amorphous Te63Ge25As12
functional: ML-r2SCAN+D3
remark: a learned potential made the glass
formation energy: 0.08 eV/atom

amorphous Si0.64Sr0.18La0.18O1.55N0.12
functional: ML-r2SCAN
remark: a learned potential made the glass
formation energy: -3.02 eV/atom

amorphous Sc84Y16 oxynitride with 12% N
functional: ML-r2SCAN
remark: a learned potential made the glass
formation energy: -3.20 eV/atom

amorphous Ge41S35Sb15Se9
functional: ML-r2SCAN+D3
remark: a learned potential made the glass
formation energy: -0.09 eV/atom

amorphous Si0.7Mg0.3O1.41N0.19
functional: ML-r2SCAN
remark: a learned potential made the glass
formation energy: -2.66 eV/atom

amorphous SiO2-MgO-Al2O3 (molar ratio 51.7:33.3:14.9)
functional: ML-r2SCAN
remark: a learned potential made the glass
formation energy: -2.98 eV/atom

amorphous Se63As23Sb14
functional: ML-r2SCAN+D3
remark: a learned potential made the glass
formation energy: -0.07 eV/atom

amorphous Ta2O5-Al2O3-La2O3 (molar ratio 50:32:18)
functional: ML-r2SCAN
remark: a learned potential made the glass
formation energy: -3.16 eV/atom

amorphous TeO2-Al2O3-Y2O3-SrO (molar ratio 64.5:18.1:11:6.5)
functional: ML-r2SCAN
remark: a learned potential made the glass
formation energy: -2.29 eV/atom

amorphous Te59Ga25Se16
functional: ML-r2SCAN+D3
remark: a learned potential made the glass
formation energy: -0.19 eV/atom

amorphous Si52La48 oxide
functional: ML-r2SCAN
remark: a learned potential made the glass
formation energy: -3.35 eV/atom

amorphous Ga0.54Al0.46O1.13N0.25
functional: ML-r2SCAN
remark: a learned potential made the glass
formation energy: -2.31 eV/atom

amorphous Te17Sb2Se81
functional: ML-r2SCAN+D3
remark: a learned potential made the glass
formation energy: 0.08 eV/atom

amorphous Se84Ti16 oxide
functional: ML-r2SCAN
remark: a learned potential made the glass
formation energy: -1.64 eV/atom

amorphous Mg51Si35Ta14 oxynitride with 15% N
functional: ML-r2SCAN
remark: a learned potential made the glass
formation energy: -2.63 eV/atom

amorphous TiO2-GeO2-SrO (molar ratio 51:26:23)
functional: ML-r2SCAN
remark: a learned potential made the glass
formation energy: -2.85 eV/atom

amorphous Sb76Mg24 oxide
functional: ML-r2SCAN
remark: a learned potential made the glass
formation energy: -2.05 eV/atom

amorphous As30Ga70
functional: ML-r2SCAN+D3
remark: a learned potential made the glass
formation energy: -0.42 eV/atom

amorphous Ge51Se39Si10
functional: ML-r2SCAN+D3
remark: a learned potential made the glass
formation energy: -0.08 eV/atom

amorphous Al0.52Mg0.48O0.71N0.37
functional: ML-r2SCAN
remark: a learned potential made the glass
formation energy: -2.27 eV/atom

amorphous Sc2O3-Al2O3-TiO2-SiO2 (molar ratio 40.2:23.8:29.5:6.6)
functional: ML-r2SCAN
remark: a learned potential made the glass
formation energy: -3.31 eV/atom

amorphous S29Sb20Se51
functional: ML-r2SCAN+D3
remark: a learned potential made the glass
formation energy: -0.03 eV/atom

amorphous S73Ge16As11
functional: ML-r2SCAN+D3
remark: a learned potential made the glass
formation energy: -0.13 eV/atom

amorphous S48As27Ge13Ga12
functional: ML-r2SCAN+D3
remark: a learned potential made the glass
formation energy: -0.26 eV/atom

amorphous SiO2-Y2O3-Sc2O3-TiO2 (molar ratio 68.6:9.5:8.9:13)
functional: ML-r2SCAN
remark: a learned potential made the glass
formation energy: -3.18 eV/atom

amorphous Si77Ta19Al4 oxynitride with 31% N
functional: ML-r2SCAN
remark: a learned potential made the glass
formation energy: -2.24 eV/atom

amorphous Sb55S43Ga2
functional: ML-r2SCAN+D3
remark: a learned potential made the glass
formation energy: -0.12 eV/atom

amorphous As61La36Al3 oxide
functional: ML-r2SCAN
remark: a learned potential made the glass
formation energy: -2.57 eV/atom

amorphous Se50Te29Ga13Si8
functional: ML-r2SCAN+D3
remark: a learned potential made the glass
formation energy: -0.23 eV/atom

amorphous Ge36Sb14As4S46
functional: ML-r2SCAN+D3
remark: a learned potential made the glass
formation energy: -0.13 eV/atom

amorphous Si0.48Mg0.44La0.08O1.16N0.24
functional: ML-r2SCAN
remark: a learned potential made the glass
formation energy: -2.66 eV/atom

amorphous SiO2-TiO2-Ta2O5 (molar ratio 59.4:36.5:4.2)
functional: ML-r2SCAN
remark: a learned potential made the glass
formation energy: -2.94 eV/atom